- monoclinic Sr2LaGa2Sb4 [No. 12]: ML-r2SCAN+rVV10 reflectance at 633 nm 40 %
- cubic La12Ir6Sn [No. 204]: ML-r2SCAN reflectance at 633 nm 54 %
- tetragonal La2Au2Sn [No. 136]: ML-r2SCAN reflectance at 633 nm 59 %
- orthorhombic TaPtP [No. 62]: ML-r2SCAN reflectance at 633 nm 50 %
- Y3NiPd2 [P21/m]: ML-r2SCAN reflectance at 633 nm 55 %
- CoPdTh4 [R-3m]: ML-r2SCAN reflectance at 633 nm 68 %
- cubic Pr10CdSiHg6Sb [No. 198]: ML-r2SCAN reflectance at 633 nm 53 %
- tetragonal Ba3Ca9Y16Si4 [No. 139]: ML-r2SCAN reflectance at 633 nm 53 %
- monoclinic La2Rh2InCu3 [No. 8]: ML-r2SCAN reflectance at 633 nm 54 %
- Al3Ni3Zn [Cmmm]: ML-r2SCAN reflectance at 633 nm 44 %
- tetragonal SrSc2Sn [No. 123]: ML-r2SCAN reflectance at 633 nm 47 %
- cubic Mg4Ga7Sb6 [No. 229]: ML-r2SCAN reflectance at 633 nm 69 %
- tetragonal Pt9Ag2Sn [No. 123]: ML-r2SCAN reflectance at 633 nm 69 %
- hexagonal HfZrPd4In2 [No. 187]: ML-r2SCAN reflectance at 633 nm 37 %
- hexagonal CaAuAl [No. 189]: ML-r2SCAN reflectance at 633 nm 58 %
- Sc3Mg3AgAl2 [P-62m]: ML-r2SCAN reflectance at 633 nm 63 %
- orthorhombic Y2Zn5Sn [No. 63]: ML-r2SCAN reflectance at 633 nm 54 %
- Sr2YHfSe6 [Pm]: ML-r2SCAN+rVV10 reflectance at 633 nm 24 %
- tetragonal La2Pt4InGa3 [No. 115]: ML-r2SCAN reflectance at 633 nm 57 %
- tetragonal PdGaAl4 [No. 141]: ML-r2SCAN reflectance at 633 nm 45 %
- tetragonal BaMg4Ge3 [No. 123]: ML-r2SCAN reflectance at 633 nm 48 %
- rhombohedral La5MgGa12Ni6 [No. 146]: ML-r2SCAN reflectance at 633 nm 57 %
- CaRhNiGa2 [P4/nmm]: ML-r2SCAN reflectance at 633 nm 65 %
- rhombohedral La2PtB [No. 160]: ML-r2SCAN+rVV10 reflectance at 633 nm 57 %
- monoclinic F2Pt8Mn [No. 12]: ML-r2SCAN reflectance at 633 nm 63 %
- hexagonal Y6AuGa2 [No. 189]: ML-r2SCAN reflectance at 633 nm 51 %
- hexagonal Zr3AgAl3Ge2 [No. 189]: ML-r2SCAN reflectance at 633 nm 53 %
- monoclinic SrGe2Bi2 [No. 11]: ML-r2SCAN+rVV10 reflectance at 633 nm 55 %
- Ti2ScHfSb4 [P2/m]: ML-r2SCAN reflectance at 633 nm 44 %
- cubic LaBe13 [No. 226]: ML-r2SCAN reflectance at 633 nm 48 %
- hexagonal Ca5Ru5Sn [No. 187]: ML-r2SCAN reflectance at 633 nm 51 %
- tetragonal VNb2B2 [No. 127]: ML-r2SCAN reflectance at 633 nm 54 %